# Predictions of a model fitted to DFT for materials that may not exist (not first-principles results)

Formula & Space group & System & Functional & Remark & Result \\
\hline
tetragonal Ag2 Be1 Se4 Sn1 & I$\bar{4}$2m & Mg$_{\mathrm{Be}}$, under the most favorable growth conditions for the defect & ML-r2SCAN+rVV10 with HSE06 band edges & further charges may be stable & formation energy with Fermi level in mid gap 0.04 eV \\
monoclinic Ba1 Fe1 O3 & C2/m & V$_{\mathrm{Fe}}$, under the most favorable growth conditions for the defect & ML-r2SCAN with HSE06 band edges & further charges may be stable & formation energy with Fermi level in mid gap 2.86 eV \\
CaSc2TiO6 & R3 & Pd on Sc's site, in the growth that favours it most & ML-r2SCAN with HSE06 band edges & further charges may be stable & formation energy with Fermi level in mid gap 0.91 eV \\
orthorhombic Cd1 Mg2 Se3 & Fdd2 & Cd$_{\mathrm{i}}$, under the most favorable growth conditions for the defect & ML-r2SCAN with HSE06 band edges & further charges may be stable & formation energy with Fermi level in mid gap 1.26 eV \\
Cu2HgSiTe2S2 & C2 & interstitial H & an ML model of the study of a defect (r2SCAN, against HSE06's band edges) & further charges may be stable & defect's formation energy in mid-gap, under the growth that favours it 1.53 eV \\
Al5As3S3 & Pmm2 & Pr on Al's site, in the growth that favours it most & ML-r2SCAN with HSE06 band edges & further charges may be stable & formation energy with Fermi level in mid gap 1.68 eV \\
orthorhombic Ag3 Nb1 S4 & Pmn2$_1$ & Ti$_{\mathrm{Nb}}$, under the most favorable growth conditions for the defect & ML-r2SCAN with HSE06 band edges & further charges may be stable & formation energy with Fermi level in mid gap 0.15 eV \\
monoclinic titanium trisulfide & P2$_1$/m & Au$_{\mathrm{i}}$ & an ML model of the study of a defect (r2SCAN+rVV10, against HSE06's band edges) & further charges may be stable & defect's formation energy in mid-gap, under the growth that favours it 1.82 eV \\